## CdFe2S4 (311) surface [Fd-3m, cubic]
ML-r2SCAN+U+rVV10 results
E_vac − E_VBM: 5.80 eV

## LiPt2Ag2 (0001) surface [P6_3/mmc, hexagonal]
ML-RPBE results
ΔE_CO* (RPBE): -0.81 eV

## ZrTe(11-20)/CrN(100) junction
ML-r2SCAN+rVV10 results
remark: this method failed a lab check
work of separation per unit area: 1.75 J/m2

## amorphous Al0.8Sb0.2O1.7 on GaN
ML-r2SCAN with hybrid band edges results
remark: a learned potential made the glass; this method failed a lab check
conduction band offset (CBO, Al0.8Sb0.2O1.7 minus GaN): 1.33 eV

## Fm-3m ScSe(100) on Fm-3m DyH2(111)
ML-r2SCAN+rVV10 results
remark: this method failed a lab check
work of separation per unit area: 1.02 J/m2

## PdPtZnAl [C2/m, monoclinic]
ML-r2SCAN results
compression modulus: 178 GPa

## Tm4As3Ru3W24S27 [Fm-3m], W and Ru on each other's sites, charge: 0
ML-r2SCAN results
swap energy ΔE_swap for two nearby atoms: 1.20 eV

## La4Y6Sb5As5 (10-14) surface [R-3m, rhombohedral]
ML-r2SCAN+rVV10 results
specific surface energy: 0.85 J/m2

## Ag(111) on Nb2C(01−12) (anti-CdI2 structure)
ML-r2SCAN+rVV10 results
remark: this method failed a lab check
interface separation energy: 2.49 J/m2

## TiNi2Ga on H-terminated diamond(110)
ML-r2SCAN with HSE06 band edges results
remark: this method failed a lab check
electron injection barrier: 4.91 eV

## pyrochlore-type PbTcO3 (331) surface
ML-r2SCAN results
specific surface energy: 1.00 J/m2

## Ba4Zn3GaH4 [Pm, monoclinic]
ML-r2SCAN results
estimated E_gap: 0.00 eV